Estimated by a model fitted to DFT

[ML-predicted HSE06 hybrid DFT] monoclinic zirconium oxide, boron–iron defect pair (BZr–FeZr): E_bind for Fermi energy at the conduction band edge (> 0 is attractive) = -0.15 eV
[ML-estimated HSE06 hybrid DFT] 2H-molybdenum(IV) sulfide (P6₃/mmc), manganese–titanium defect pair (MnMo–TiMo): E_bind for Fermi energy at the conduction band edge (> 0 is attractive) = -0.56 eV
[estimated HSE06 hybrid DFT] CdTe (cadmium(II) telluride), lanthanum–hydrogen defect pair (La_Cd–Hᵢ): E_bind for La_Cd (q = +1) + Hᵢ (q = -1) ⇌ (La_Cd–Hᵢ) (q = 0) (> 0 is attractive) = 0.64 eV
[surrogate HSE06 hybrid DFT] GaN (gallium(III) nitride), aluminum–strontium defect pair (AlGa–SrGa): E_bind for neutral defects (> 0 is attractive) = 0.13 eV